At the ML-r2SCAN+rVV10 with HSE06 band edges level, Pm-3m NdHg(100) on P-4m2 HgCdTe2(100) [zincblende (110)] (remark: this method failed a lab check; 4f levels left out) shows an electron barrier of -0.5 eV.

According to ML-r2SCAN+rVV10 with HSE06 band edges, 3C-Ag(111) on a rhombohedral SrCN2(01-12) substrate (remark: this method failed a lab check) has an electron barrier of 2.3 eV.

According to ML-r2SCAN+rVV10 with HSE06 band edges, tetragonal MnIr(112) on a tetragonal ZnCN2(110) substrate (remark: this method failed a lab check) has an electron barrier of 2.7 eV.

According to ML-r2SCAN+rVV10 with HSE06 band edges, hexagonal Nb2AlC(0001) on a B1 MgO(100) substrate (remark: this method failed a lab check) has an electron barrier of 2.7 eV.